Neural-network predictions for real and hypothetical materials:

We ran ML-r2SCAN+rVV10 shifted to the HSE06 gap on C₆H₁₀EuCl₃O₁₁P₂ (C2/c) and found that its Abbe number (ν_d) is 12.8.